Estimates for ideal, clean interfaces

| Formula | Method | Remark | Work of separation [J/m²] |
|---|---|---|---|
| V₂C(110)/DyH₂(110) stack | ML-predicted r2SCAN+rVV10 | - | 3.09 |
| HfH₂(101)/K(100) stack | ML-predicted r2SCAN+rVV10 | - | 0.5 |
| PrHg(100)/ZnGa₂S₄(100) stack | ML-predicted r2SCAN+rVV10 | this method failed a lab check: work of separation | 2.45 |
| Pnma NiGe(101) on Pm-3m HoMg(110) | ML-predicted r2SCAN+rVV10 | - | 2.88 |